ML estimates (not simulated directly).

Calculations on a neutral Ta vacancy in Ba3Ta4O12 in Im-3m (Ta-rich) with ML-r2SCAN yield a ΔEf without atomic relaxation of 7.5 eV.
With ML-r2SCAN, we obtain for the neutral palladium vacancy in MoPdP in #189 (Pd-rich) a ΔEf without atomic relaxation of 0.97 eV.
With ML-r2SCAN, we obtain for the neutral platinum vacancy in HfMg6Pt4 in #91 (Pt-rich) a ΔEf without atomic relaxation of 2.53 eV.
With ML-r2SCAN, we obtain for a neutral Co vacancy in Co2HgSnS4 in I-42m (Co-rich) a ΔEf without atomic relaxation of 1.49 eV.
Calculations on the neutral oxygen vacancy in BaRuO3 in #140 (O-rich) with ML-r2SCAN yield a ΔEf without atomic relaxation of 3.86 eV.
Calculations on the neutral scandium vacancy in ScCuAs2 in #129 (Sc-rich) with ML-r2SCAN yield a ΔEf without atomic relaxation of 4.52 eV.
Calculations on the neutral aluminum vacancy in ordered Al0.125Ga0.875N in #8 (Al-rich) with ML-r2SCAN yield a ΔEf without atomic relaxation of 10.0 eV.
Calculations on a neutral Ir vacancy in Ti3IrO8 in Immm (Ir-rich) with ML-r2SCAN yield a ΔEf without atomic relaxation of 7.5 eV.
With ML-r2SCAN+rVV10, we obtain for the neutral chlorine vacancy in C18H18ClCuN in #2 (Cl-rich) a ΔEf without atomic relaxation of 3.50 eV.
Calculations on a neutral Te vacancy in KBaInTe2 in R3m (Te-rich) with ML-r2SCAN yield a ΔEf without atomic relaxation of 3.70 eV.
With ML-r2SCAN, we obtain for the neutral selenium vacancy in SeIn3 in #221 (Se-rich) a ΔEf without atomic relaxation of 2.02 eV.
With ML-r2SCAN, we obtain for the neutral copper vacancy in Ca3Er12Al2Ga2Cu4 in #83 (Cu-rich) a ΔEf without atomic relaxation of 1.11 eV.
With ML-r2SCAN, we obtain for a neutral Cd vacancy in Cd8Se7S in F-43m (Cd-rich) a ΔEf without atomic relaxation of 4.08 eV.
With ML-r2SCAN, we obtain for a neutral Pd vacancy in PmLu2Pd in P-4m2 (Pd-rich) a ΔEf without atomic relaxation of 2.62 eV.
With ML-r2SCAN, we obtain for a neutral Ir vacancy in CeIr2P2 in P4/nmm (Ir-rich) a ΔEf without atomic relaxation of 1.69 eV.
With ML-r2SCAN, we obtain for a neutral Sc vacancy in Sc5TiAu6 in C2/m (Sc-rich) a ΔEf without atomic relaxation of 2.46 eV.
With ML-r2SCAN, we obtain for the neutral niobium vacancy in Nb3Zn in #86 (Nb-rich) a ΔEf without atomic relaxation of 2.79 eV.
Calculations on the neutral yttrium vacancy in YHf2N2 in #166 (Y-rich) with ML-r2SCAN yield a ΔEf without atomic relaxation of 4.51 eV.
With ML-r2SCAN, we obtain for the neutral oxygen vacancy in Hf(SeO3)2 in #14 (O-rich) a ΔEf without atomic relaxation of 3.45 eV.
Calculations on the neutral fluorine vacancy in NbP2PdOF9 in #155 (F-rich) with ML-r2SCAN yield a ΔEf without atomic relaxation of 4.55 eV.
With ML-r2SCAN+rVV10, we obtain for a neutral S vacancy in Na2YBiS4 in P2/m (S-rich) a ΔEf without atomic relaxation of 3.48 eV.
Calculations on the neutral lanthanum vacancy in SrLaNbO6 in #163 (La-rich) with ML-r2SCAN yield a ΔEf without atomic relaxation of 16.2 eV.
Calculations on the neutral indium vacancy in Ni2InBS4 in #1 (In-rich) with ML-r2SCAN yield a ΔEf without atomic relaxation of 1.72 eV.
With ML-r2SCAN, we obtain for the neutral nitrogen vacancy in Tb4N2S3 in #12 (N-rich) a ΔEf without atomic relaxation of 4.17 eV.
With ML-r2SCAN+rVV10, we obtain for the neutral germanium vacancy in ordered GeTe0.875S0.125 in #2 (Ge-rich) a ΔEf without atomic relaxation of 0.72 eV.
Calculations on the neutral sulfur vacancy in AgPd(SO4)2 in #12 (S-rich) with ML-r2SCAN yield a ΔEf without atomic relaxation of 13.2 eV.
Calculations on a neutral Ge vacancy in LaMnGe in P4/nmm (Ge-rich) with ML-r2SCAN yield a ΔEf without atomic relaxation of 3.15 eV.
Calculations on the neutral oxygen vacancy in Zn2GeO3 in #161 (O-rich) with ML-r2SCAN yield a ΔEf without atomic relaxation of 4.64 eV.
Calculations on a neutral Cd vacancy in CaCdPd in P-62m (Cd-rich) with ML-r2SCAN yield a ΔEf without atomic relaxation of 1.36 eV.
With ML-r2SCAN, we obtain for the neutral ruthenium vacancy in Ru2As in #62 (Ru-rich) a ΔEf without atomic relaxation of 0.59 eV.
With ML-r2SCAN, we obtain for the neutral calcium vacancy in SrCaO3 in #14 (Ca-rich) a ΔEf without atomic relaxation of 9.7 eV.
With ML-r2SCAN, we obtain for the neutral oxygen vacancy in SrTiO3 in #2 (O-rich) a ΔEf without atomic relaxation of 6.3 eV.